Estimates for ideal, clean interfaces

Pb(100)/Nb₃B₂(111) by estimated r2SCAN+rVV10 => ideal work of separation 2.34 J/m²
Im-3m Fe(100) on P-3m1 CaMg2Bi2(10-11) by estimated r2SCAN+rVV10 (remark: this method failed a lab check: work of separation) => ideal work of separation 1.6 J/m²
Ac(100)/Cr₅B₃(001) by estimated r2SCAN+rVV10 => ideal work of separation 3.47 J/m²
YMg(100)/Ca₂Ge(001) by estimated r2SCAN+rVV10 (remark: this method failed a lab check: work of separation) => ideal work of separation 1.31 J/m²
HfC(100)/V₃B₄(001) by estimated r2SCAN+rVV10 => ideal work of separation 3.76 J/m²
P-3m1 SiTe2(01-11) on P4/mmm SrNb4O6(001) by estimated r2SCAN+rVV10 => ideal work of separation 1.05 J/m²
Ag₅SbS₄(110)/SrCl₂(111) by estimated r2SCAN+rVV10 => ideal work of separation 0.2 J/m²
Ti₄O₅(101)/NaCl(110) by estimated r2SCAN+rVV10 (remark: this method failed a lab check: work of separation) => ideal work of separation 0.87 J/m²
Sr₃V₂O₈(0001)/MgPdF₆(011̄2) by estimated r2SCAN+rVV10 => ideal work of separation 0.65 J/m²
I4/mcm Fe2B(101) on P63/mmc Ta2AlC(0001) by estimated r2SCAN+rVV10 => ideal work of separation 5.15 J/m²
OsAl₂(001)/BaAgP(101̄0) by estimated r2SCAN+rVV10 => ideal work of separation 1.41 J/m²
HfSiS(001)/tetragonal HfO₂(100) by estimated r2SCAN+rVV10 (remark: this method failed a lab check: work of separation) => ideal work of separation 0.86 J/m²
LaGa₂(101̄2)/Na₃OCl(100) by estimated r2SCAN+rVV10 (remark: this method failed a lab check: work of separation) => ideal work of separation 1.68 J/m²
FeNi(100)/TmAu(110) by estimated r2SCAN+rVV10 => ideal work of separation 3.56 J/m²
NiSb(101̄0)/cubic CdSe(110) by estimated r2SCAN+rVV10 (remark: this method failed a lab check: work of separation) => ideal work of separation 0.47 J/m²
Mg(0001) on top of Nb-terminated NbB₂(0001) by estimated r2SCAN+rVV10 (remark: this method has passed no lab check, and failed one on pairs that react) => ideal work of separation 3 J/m²
Cu₃Au(110)/Cr₅B₃(001) by estimated r2SCAN+rVV10 => ideal work of separation 4.04 J/m²
P63/mmc Ti2AlC(0001) on Cmcm AgCuS(010) by estimated r2SCAN+rVV10 (remark: this method failed a lab check: work of separation) => ideal work of separation 3.57 J/m²
Fmmm Rb2P3(111) on P-3m1 La2O3(0001) by estimated r2SCAN+rVV10 => ideal work of separation 0.44 J/m²
RbNdSe₂(101̄4)/Si₂N₂O(010) by estimated r2SCAN+rVV10 => ideal work of separation 1.61 J/m²
NbO(100)/Pt₆Si₅(001) by estimated r2SCAN+rVV10 => ideal work of separation 3.83 J/m²
PdTe(101̄0)/IrF₃(101̄4) by estimated r2SCAN+rVV10 (remark: this method failed a lab check: work of separation) => ideal work of separation 1.75 J/m²
HfC(100)/KAlF₄(001) by estimated r2SCAN+rVV10 (remark: this method failed a lab check: work of separation) => ideal work of separation 0.22 J/m²
YbHg(110)/LaCuO₃(011̄2) by estimated r2SCAN+rVV10 => ideal work of separation 5.24 J/m²